Machine-learning estimates, not calculations

When the potassium–silicon complex (K_i–Si_Ga) in monoclinic gallia is calculated with surrogate HSE06, the E_bind (energy cost of separating the pair) for Fermi level in the middle of the gap is -0.36 eV.
When the hydrogen–lithium complex (H_i–Li_Hf) in monoclinic hafnium dioxide (No. 14) is calculated with surrogate HSE06 (remark: shallow levels aren't counted), the (2-/4-) thermodynamic transition level above the valence band edge is 5.01 eV.
When the selenium–scandium complex (Se_O–Sc_Sn) in rutile stannic oxide is calculated with ML-HSE06, the E_bind (energy cost of separating the pair) for Fermi level in the middle of the gap is 0.59 eV.
We ran estimated HSE06 on the carbon–cobalt complex (C_i–Co_Si) in 4H-carborundum (No. 186) (remark: shallow levels aren't counted) and found that its (0/-) thermodynamic transition level above the valence band edge is 1.98 eV.